None of the values below was calculated or measured; each is a machine-learned estimate of what the named method would yield. Some random noise has been added.

The incremental interstitial binding energy obtained with ML-predicted HSE06 for the complex formed when one platinum atom in an interstitial position joins the vacancy-centred AsV cluster in diamond cubic Si (remark: all defects neutral) is 4.3 eV.
The association energy for neutral defects (positive = bound) obtained with ML-predicted HSE06 for a nearest-neighbor As_Si–B_Si pair in zinc blende Si0.5Ge0.5 (an ordered alloy) is 1.4 eV.
At the ML-predicted HSE06 level, the pair binding energy (> 0 is attractive) for neutral pair from neutral constituents for the Bi_Ge–Al_i pair in Ge is 0.09 eV.
Result for S on Si's site next to interstitial Au in zinc-blende SiGe (F-43m, an ordered alloy), ML-predicted HSE06 level, binding energy (positive if they attract) (between neutral defects): 1.4 eV.
Within ML-predicted HSE06, the total complex binding energy (summed formation energies of the neutral constituents minus that of the neutral cluster) for a dopant-vacancy complex of composition BiSi3V in diamond-cubic Ge comes to about 2.0 eV.
The value we adopt for the ML-predicted HSE06 binding energy (neutral defects, energy cost of separating the pair) of Mg on Ge's site next to vanadium on Ge's site in zinc-blende SiGe (F-43m, an ordered alloy) is 1.66 eV.
Our ML-predicted HSE06 estimate of the binding energy Eb (neutral defects, energy cost of separating the pair) for a Zn–Zn defect pair (Zn_i–Zn_i) in Si is 1.1 eV.
In this work, the association energy (> 0 is attractive) for neutral pair from neutral constituents for a defect pair of a F interstitial defect and a vanadium interstitial defect in Ge at the ML-predicted HSE06 level is 1.4 eV.
We consider Ta_Ge–F_Si in zincblende Si₀.₅Ge₀.₅ (an ordered alloy), for which the ML-predicted HSE06 binding energy (isolated defects minus complex) for neutral defects is 2.43 eV.
The table lists the ML-predicted HSE06 association energy (positive if bound) for neutral pair from neutral constituents for Ag on Si's site next to F on Si's site in zinc-blende SiGe (F-43m, an ordered alloy) as 1.46 eV.
Turning to the complex formed by phosphorus at a substitutional site and palladium at an interstitial site (P_Si–Pd_i) in diamond cubic Si (Fd-3m, cubic), the ML-predicted HSE06 binding energy E_b (neutral defects, positive means attraction) amounts to 0.7 eV.
In the ML-predicted HSE06 description of interstitial palladium bound to a complex of one vacancy and three Se on adjoining lattice sites in Si-I (remark: all defects neutral), the binding energy of the added interstitial is 1.80 eV.
The entry for a pair made of B substituting for Si and a Zn interstitial in zinc-blende SiGe (F4̄3m, an ordered alloy) records the ML-predicted HSE06 E_bind (neutral pair from neutral constituents, isolated defects minus complex) as 2.0 eV.
The ML-predicted HSE06 complex binding energy for neutral defects (positive means attraction) for the complex formed by a substitutional selenium dopant and a substitutional vanadium dopant in diamond-cubic germanium is 1.4 eV.
The predicted cumulative binding energy for the vacancy-centred NIn2V cluster in Si (remark: all defects neutral), using ML-predicted HSE06, is 5.50 eV.
The table lists the ML-predicted HSE06 binding energy E_b for neutral defects (energy cost of separating the pair) for Ni on Ge's site next to O on Si's site in zinc-blende SiGe (F-43m, an ordered alloy) as 1.40 eV.
